Surrogate-model predictions for real and hypothetical materials

an ML model of a dielectric-dependent hybrid with spin–orbit coupling predicts that the junction between PbTiO3 and PbHfO3 (substrate: NdGaO3(001)) (remark: this method failed a lab check) has a valence band discontinuity ΔE_v (positive if higher in PbTiO3) of 0.25 eV.

ML-r²SCAN+rVV10 with HSE06 band edges predicts that Sc(0001) on BaO(001) (rock salt structure) has an electron Schottky barrier of -0.14 eV.

ML-r²SCAN+rVV10 gives Ni(111)/Sr-terminated SrMoO3(001) (remark: this method failed a lab check) a separation work of 1.52 J/m^2.

ML-r2SCAN meta-GGA gives orthorhombic yttrium tin silicide Y15SnSi16 (Cmm2) a ΔH_f of -0.85 eV per atom.